formula & symmetry & functional & elastic stiffness constant C12 [GPa] \\
\hline
intermetallic RhIr2Ga8 & C2/m, #12 & ML-DFT-r2SCAN & 92 \\
hafnium tantalum nitride Hf5TaN6 & C2/m, #12 & ML-DFT-r2SCAN & 166 \\